Estimates for ideal, clean interfaces

At the surrogate r²SCAN+rVV10 level, PdCoO<sub>2</sub>(01-12) on a TaNi<sub>3</sub>(100) substrate shows an ideal work of separation of 3.2 J m⁻².